According to ML-r2SCAN, TiVB2 (Amm2) has an enthalpy of formation of -0.9 eV atom⁻¹. According to ML-r2SCAN+rVV10 with HSE06 band edges, R-3m SrSn2As2(0001) on Pnma SrV2O6(001) (remark: this method failed a lab check) has a φBn of 0.5 eV. According to ML-r2SCAN+rVV10, SnBrF (Pnma) has a bulk modulus K of 19 GPa. According to ML-r2SCAN, amorphous SiO2/HfO2 with a mixed-oxide dipole layer (75% Y, 25% Dy) (remark: a learned potential made the glass; this method failed a lab check; the HfO2 is largely crystalline) has a change in threshold voltage of -0.39 V. At the ML-r2SCAN level, the (20-21) surface of ZrAl (P63/mmc) shows a surface formation energy of 1.8 J/m2. According to ML-r2SCAN+rVV10 and HSE06, Cs2IrMgCl5 (Cmcm) has a static relative permittivity of 6.1. At the ML-r2SCAN with hybrid band edges level, the GaN/amorphous Mg0.8B0.2O1.1 interface (remark: a learned potential made the glass; this method failed a lab check) shows a conduction-band edge of Mg0.8B0.2O1.1 above that of GaN of 1.7 eV. At the ML-r2SCAN level, YTaB4 (Immm) shows a room-temperature resistivity of 9 μΩ·cm. According to ML-r2SCAN, a-Co0.63Ca0.3B0.07 (remark: a learned potential made the glass) has a density of 4.9 g/cm3. According to an ML model of a dielectric-dependent hybrid with spin–orbit coupling, Ba0.5Sr0.5HfO3/KTaO3 on BiAlO3(001) (remark: this method failed a lab check) has a valence-band edge of Ba0.5Sr0.5HfO3 above that of KTaO3 of 0.1 eV. At the ML-r2SCAN level, MgSi on an amorphous SiO2 substrate (remark: a learned potential made the glass; this method failed a lab check) shows an effective work function of the metal on the dielectric of 3.4 eV. At the ML-RPBE level, the (101) face of Ta2NbAu (P4/mmm) shows an adsorption energy of CH3 calculated with the RPBE functional of 0.0 eV. At the ML-r2SCAN+rVV10 level, non-crystalline tellurium zirconium oxynitride (Te0.73Zr0.27O0.878N0.748) (remark: a learned potential made the glass) shows a density of 5.3 g/cm3. At the ML-r2SCAN with HSE06 band edges level, Ca on B's site in CaB2O4 (Pna21) (remark: further charges may be stable) shows an acceptor level (−/0) above Ev of 2.0 eV. According to ML-HSE06, Zr_In in ordered In0.5Al0.5As (P-4m2) (remark: further charges may be stable) has a donor level (0/+) above Ev of 1.1 eV. At the ML-r2SCAN with HSE06's shift level, non-crystalline Y0.81Zr0.19Ox (remark: a learned potential made the glass; this method failed a lab check) shows an estimated optical band gap Eg from the Tauc plot of 5.3 eV. At the ML-r2SCAN+rVV10 with HSE06 band edges level, Tl(0001) on LiCl(001) (rock salt structure) shows a φBn of 3.3 eV. According to ML-r2SCAN+rVV10, P4/nmm ZrSiS(001) on P4mm PbTiO3(100) (remark: this method failed a lab check) has a work of separation of 0.6 J/m2. At the ML-r2SCAN level, Li2ScNb3Zn2 (I4/m) shows an estimated electronic band gap of 0.0 eV. At the ML-r2SCAN level, TiFe2Co2Si2 (Pmm2) shows a room-temperature resistivity of 47 μΩ·cm. According to ML-r2SCAN+rVV10, the (10-10) face of CaZn4O5 (P3m1) has an ionization potential of 5.0 eV. At the ML-r2SCAN+rVV10 level, ScAl3Ag4Te2Se6 (P1) shows an estimated electronic band gap of 1.9 eV. At the ML-HSE06 with spin–orbit coupling level, Hg0.375Cd0.625S0.3125Te0.6875/CdTe on CdS0.375Te0.625(001) (remark: this method failed a lab check) shows a conduction-band edge of CdTe above that of Hg0.375Cd0.625S0.3125Te0.6875 of 0.7 eV. At the ML-HSE06 level, Ba2SrSb3S2I3O4 (P21/m) shows an estimated electronic band gap of 2.5 eV. According to an ML model of a learned potential, amorphous Ge24Sb19Se57 has a density of 4.8 g/cm3. At the ML-r2SCAN+rVV10 with HSE06 band edges level, a β′-TaRu (111) contact on cubic SiGe (110) (remark: this method failed a lab check) shows a φBn of 0.8 eV. At the ML-HSEsol level, ordered CdTe0.75S0.25 (Pmn21) shows an estimated electronic band gap of 1.6 eV. According to ML-HSE06, Ba8Zr4Mn4O23 (Pm) has an electronic contribution to the dielectric constant of 4.7. At the ML-r2SCAN+rVV10 level, the (11-3) face of Ba3Pd4Si4 (C2/m) shows a surface formation energy of 0.9 J/m2. At the ML-HSE06 with spin–orbit coupling level, the CdSe–In0.25Al0.75As0.1875Sb0.8125 heterointerface, (001) orientation, at the in-plane lattice constant of InAs (remark: this method failed a lab check) shows a conduction-band edge of In0.25Al0.75As0.1875Sb0.8125 above that of CdSe of 1.2 eV. According to ML-HSE06, the (010) face of H4TiO4 (P21/c) (from the bulk band edges) has an ionization potential of 8.1 eV. According to ML-HSE06, Sr2TaN3 (C2/c) has an electronic contribution to the dielectric constant of 5.0.